Estimates for ideal, clean interfaces

Q: What does ML-r2SCAN+rVV10 give for I4/mmm In(110) on P21 HfZrO4(001) [ferroelectric hafnia (100)] (remark: this method failed a lab check: work of separation)?
A: The work of separation W_sep is 0.54 J/m2.

Q: What does ML-r2SCAN+rVV10 give for the cubic CoGa (110)/perovskite NdGaO3 (100) interface (remark: this method failed a lab check: work of separation)?
A: The work of separation W_sep is 1.38 J/m2.

Q: What does ML-r2SCAN+rVV10 give for the cubic ZnS (110)/orthorhombic Au2O3 (110) interface?
A: The work of separation W_sep is 1.91 J/m2.

Task: estimate the ML-r2SCAN+rVV10 result for the D88 Ti5Si3 (0001)/trigonal Ge2Sb2Te5 (0001) interface (remark: this method failed a lab check: work of separation).
Answer: work of separation W_sep 2.14 J/m2

Task: estimate the ML-r2SCAN+rVV10 result for the pyrochlore Bi2Ir2O7 (100)/cubic C (100) interface (remark: this method failed a lab check: work of separation).
Answer: work of separation W_sep 2.03 J/m2

Q: What does ML-r2SCAN+rVV10 give for Cmcm TaB(010) on Cmcm YGe(010)?
A: The work of separation W_sep is 3.46 J/m2.

Q: What does ML-r2SCAN+rVV10 give for the anti-ThCr2Si2-type La2BiO2 (101)/WC-type MoP (10-11) interface?
A: The work of separation W_sep is 1.69 J/m2.

Task: estimate the ML-r2SCAN+rVV10 result for the hexagonal CdS (0001)B/rhombohedral Ba2NF (01-12) interface.
Answer: work of separation W_sep 1.5 J/m2

Q: What does ML-r2SCAN+rVV10 give for P42/mnm TiO2(100) on Fm-3m CrN(100)?
A: The work of separation W_sep is 1.67 J/m2.

Q: What does ML-r2SCAN+rVV10 give for P63/mmc Mg(10-11) on Immm V3B4(001)?
A: The work of separation W_sep is 3.18 J/m2.

Q: What does ML-r2SCAN+rVV10 give for the tetragonal WB (001)/trigonal IrGe4 (10-10) interface?
A: The work of separation W_sep is 2.64 J/m2.

Q: What does ML-r2SCAN+rVV10 give for the trigonal IrGe4 (10-11)/rhombohedral HgIn (10-14) interface?
A: The work of separation W_sep is 1.32 J/m2.